Calculated results with some random noise added

[approximate HSE06] hexagonal BN, Be replacing a B atom next to a V_B vacancy (remark: Be_B–v_B(-3) may not be converged; Be_B–v_B can rearrange into a lower defect; v_B can rearrange into a lower defect): energy lowering upon pairing, Be_B(-1) + v_B(-2) → Be_B–v_B(-3) = -0.89 eV
[approximate HSE06] zinc-blende GaAs, single Be atom replacing Ga as a nearest neighbour of substitutional Mg on the Ga site: binding energy (Fermi level at mid-gap) = -0.36 eV
[approximate HSE06] silicon, As at a site normally held by Si adjacent to a single Si interstitial: fixed-charge binding energy (q = +1) = -0.07 eV
[approximate HSE06] monoclinic ZrO2, nearest-neighbor pair of a Ti_Zr substitution and a N atom occupying an O site: binding energy for all-neutral constituents = 0.34 eV
[approximate HSE06] wurtzite GaN, nearest-neighbor pair of interstitial Ga and In on the Ga site: binding energy (attraction positive) for In_Ga(0) + Ga_i(+1) → In_Ga–Ga_i(+1) = 0.33 eV
[approximate HSE06] Hf0.5Zr0.5O2 in hafnia's polar orthorhombic form, with Hf and Zr in alternate (001) planes, N_O-Y_Zr complex (remark: the host may rearrange around N_O–Y_Zr(+4); N_O–Y_Zr(+4) may not be converged; the host may rearrange around N_O(+5); N_O(+5) may not be converged): binding energy (positive if they attract) (N_O(+5) + Y_Zr(-1) → N_O–Y_Zr(+4)) = 0.97 eV
[approximate HSE06] bixbyite In2O3 (Ia-3), zinc in place of one indium atom beside aluminum on the indium site (remark: the host may rearrange around Al_In–Zn_In(+1); the host may rearrange around Zn_In(+1)): binding energy for Al_In(0) + Zn_In(+1) → Al_In–Zn_In(+1) = 0.17 eV
[approximate HSE06] w-AlN, Hf-on-Al substitution next to Ge occupying one Al site: energy gain upon Ge_Al(-1) + Hf_Al(-1) → Ge_Al–Hf_Al(-2) = 1.67 eV
[approximate HSE06] diamond, nearest-neighbor pair of Sn at a C site and Sn on the C site (remark: Sn_C–Sn_C(+2) may not be converged): energy released by the reaction Sn_C(0) + Sn_C(0) + 2 h⁺ → Sn_C–Sn_C(+2) = -1.31 eV
[approximate HSE06] 4H-SiC, O_C substitutional defect directly beside a single N interstitial (remark: O_C–N_i(0) can rearrange into a lower defect; O_C–N_i can rearrange into a lower defect; N_i can rearrange into a lower defect): complex binding energy with E_F at the conduction band's bottom = 1.94 eV
[approximate HSE06] β-Ga2O3 (C2/m), 1NN complex of interstitial H with the N-on-O substitution: association energy for N_O(+1) + H_i(+1) → N_O–H_i(+2) = 0.1 eV
[approximate HSE06] baddeleyite-type HfO2, Ca_Hf-Ca_Hf pair (remark: the host may rearrange around Ca_Hf–Ca_Hf(-2); the host may rearrange around Ca_Hf(0)): pair binding energy (Ca_Hf(-2) + Ca_Hf(0) → Ca_Hf–Ca_Hf(-2)) = 0.66 eV
[approximate HSE06] wurtzite BeO, Li on Be's site next to a vacancy of O: reaction energy gain for Li_Be(-1) + v_O(0) → Li_Be–v_O(-1) = 0.06 eV
[approximate HSE06] HfSiO4 (I41/amd), B on Si's site next to Si on Hf's site (remark: the host may rearrange around B_Si–Si_Hf(+2)): binding energy of the complex formed via B_Si(+1) + Si_Hf(+1) → B_Si–Si_Hf(+2) = 1.52 eV
[approximate HSE06] fluorite CaF2, La_Ca substitution paired with a F atom at an interstitial site (remark: the host may rearrange around F_i(+1)): binding energy evaluated at the host's own trapped hole's level = -0.55 eV
[approximate HSE06] hexagonal La2O3 (P-3m1), V_La vacancy beside a N atom occupying an O site (remark: N_O(+4) may not be converged): complex binding energy for total charge +1 = 3.19 eV
[approximate HSE06] α-quartz SiO2, single H interstitial immediately neighbouring P at a site normally held by Si: binding energy of the neutral pair = 3.68 eV
[approximate HSE06] anatase (TiO2), nearest-neighbor pair of a missing titanium atom and the oxygen vacancy (remark: the host may rearrange around v_O–v_Ti(0); the host may rearrange around v_Ti(0)): binding energy of the neutral pair = 4.85 eV
[approximate HSE06] rutile SnO2 (P42/mnm), one Al atom in place of a host Sn atom as a nearest neighbour of Sb substituting for Sn: fixed-charge binding energy (q = +1) = -0.04 eV
[approximate HSE06] theta-Al2O3, vacant O site and Si substituting for Al on neighbouring sites: complex binding energy, Si_Al(0) + v_O(0) → Si_Al–v_O(0) = 1.18 eV
[approximate HSE06] bixbyite Y2O3, first-neighbour pair formed by F substituting for O and O at an interstitial site (remark: the host may rearrange around F_O–O_i(+2)): binding energy at E_F = the host's own trapped hole's level = -0.37 eV
[approximate HSE06] wurtzite ZnO, F on O's site next to a vacancy of Zn: binding energy, neutral complex from neutral partners = 3.88 eV
[approximate HSE06] crystalline InGaZnO4, with Ga and Zn ordered in rows, Li_Zn-V_In complex (remark: Li_Zn–v_In(0) can rearrange into a lower defect; the host may rearrange around Li_Zn–v_In(0); Li_Zn–v_In can rearrange into a lower defect; the host may rearrange around v_In(0)): neutral binding energy = 0.83 eV
[approximate HSE06] rhombohedral LaAlO3 (R-3c), nearest-neighbor pair of Si substituting for Al and F in place of one O atom: binding energy when E_F lies at the valence band's top = -0.37 eV